A fitted model's guesses for known or invented materials:

formula & space group & case & method & effective mass of electrons [m_e] \\
\hline
Ni2Sc2O7 & Fd-3m & - & ML-r2SCAN & 0.87 \\
C17H9ClN2O2 & P-1 & - & ML-r2SCAN+rVV10 & 6.4 \\
Na5SbS4Cl2 & Amm2 & - & ML-r2SCAN+rVV10 & 1.22 \\
Ba2CaRhO6 & Fm-3m & - & ML-r2SCAN & 0.94 \\
MgAgScSeS2 & Cmcm & - & ML-r2SCAN & 1.04 \\
Si35C37 & P-4m2 & - & ML-r2SCAN & 0.37 \\
NiCoCrO4 (nickel cobalt chromium oxide) & P4122 & - & ML-r2SCAN+U & 4.3 \\
Mg2Al6Se6O5 & Pnnm & - & ML-r2SCAN & 0.33 \\
C18H14F4Al2N2S2 & P-1 & - & ML-r2SCAN+rVV10 & 4.9 \\
KRb2TaPo4 & I-42m & - & ML-r2SCAN+rVV10 & 0.80 \\
Be2P2O7 & Pnma & - & ML-r2SCAN & 0.56 \\
C11H8Cl2VP2O & P-1 & - & ML-r2SCAN+rVV10 & 10.2 \\
NaGaSnO4 (sodium gallium tin oxide) & Pnma & carriers: electrons & ML-HSE06 with spin-orbit coupling where it matters & 0.31 \\
(CH4)2B12H12 & Fm-3 & - & ML-r2SCAN+rVV10 & 1.44 \\
BaZrRu2WO9 & R-3c & - & ML-r2SCAN & 6.0 \\
Mg2TiGeN4 & Pmn21 & - & ML-r2SCAN & 1.65 \\